Approximate values from a learned model for materials that may not exist (not calculations)

We ran ML-r2SCAN+rVV10 on Re(0001) on MgWO4(010) (wolframite structure) (remark: this method failed a lab check) and found that its work of separation is 1.0 J m⁻². When a-MgO-Al₂O₃-SrO (20 mol% SrO and 11.1 mol% Al₂O₃, balance MgO) is calculated with ML-r2SCAN (remark: a learned potential made the glass), the per-atom formation energy is -2.9 eV atom⁻¹.